Machine-learning estimates, not calculations

1. CrB-type TaB(010) deposited on tetragonal Tb2O2Te(101): estimated r²SCAN+rVV10 (remark: this method failed a lab check: work of separation) work of separation (WoS) 2.25 J/m²
2. tetragonal Sm2O2Te(103) deposited on rhombohedral Sr2NI(11-20): estimated r²SCAN+rVV10 work of separation (WoS) 0.86 J/m²
3. cubic ZrN(100) deposited on emplectite BiCuS2(001): estimated r²SCAN+rVV10 (remark: this method failed a lab check: work of separation) work of separation (WoS) 1.62 J/m²
4. bct In(110) deposited on cubic ScSe(100): estimated r²SCAN+rVV10 work of separation (WoS) 0.89 J/m²
5. trigonal SrMg2As2(10-11) deposited on tetragonal Sr2TiO4(110): estimated r²SCAN+rVV10 work of separation (WoS) 0.83 J/m²
6. hexagonal Re(10-11) deposited on rhombohedral RbLuS2(10-11): estimated r²SCAN+rVV10 (remark: this method failed a lab check: work of separation) work of separation (WoS) 1.15 J/m²
7. CuAu(101)/MoB2(10−14) stack: estimated r²SCAN+rVV10 (remark: this method has passed no lab check, and failed one on pairs that react) interfacial cleavage energy 2.78 J/m²
8. face-centered cubic Pt(111) deposited on tetragonal CuAlS2(101): estimated r²SCAN+rVV10 (remark: this method failed a lab check: work of separation) work of separation (WoS) 1.76 J/m²
9. Cu(111)/Li2CO3(001) stack: estimated r²SCAN+rVV10 (remark: this method failed a lab check: a work of adhesion's change between two substrates) interfacial cleavage energy 0.41 J/m²
10. P4/mmm TiAl(101) on P-3m1 SrMg2Sb2(0001): estimated r²SCAN+rVV10 (remark: this method failed a lab check: work of separation) work of separation (WoS) 1.34 J/m²
11. Fm-3m Pt(110) on Pm-3m ScRh3(100): estimated r²SCAN+rVV10 work of separation (WoS) 4.72 J/m²
12. rutile-type IrO2(101) deposited on tetragonal CuInSe2(110): estimated r²SCAN+rVV10 (remark: this method failed a lab check: work of separation) work of separation (WoS) 1.08 J/m²
13. tetragonal TiAlN2(001) [rock salt (100)] deposited on PbFCl-type LaSF(001): estimated r²SCAN+rVV10 (remark: this method failed a lab check: work of separation) work of separation (WoS) 1.34 J/m²
14. rhombohedral Bi(01-12) deposited on cubic MnS(100): estimated r²SCAN+rVV10 (remark: this method failed a lab check: work of separation) work of separation (WoS) 0.45 J/m²
15. Ibam SiSe2(100) on R-3m CuRhO2(01-12): estimated r²SCAN+rVV10 work of separation (WoS) 0.46 J/m²
16. tetragonal Zr9S2(001) deposited on tetragonal Y2Ge2O7(001): estimated r²SCAN+rVV10 (remark: this method failed a lab check: work of separation) work of separation (WoS) 1.69 J/m²